Output of a DFT surrogate for possibly hypothetical materials (not first-principles results).

Q: What does ML-r2SCAN with HSE06 band edges give for the CdS(0001)–Ta$_3$B$_4$ interface (remark: this method failed a lab check)?
A: The n-type barrier height is -0.07 eV.

Task: estimate the ML-r2SCAN+rVV10 with HSE06 band edges result for cubic ZrRu(110) deposited on cubic BaZrO$_3$(100) (remark: this method failed a lab check).
Answer: n-type barrier height 0.80 eV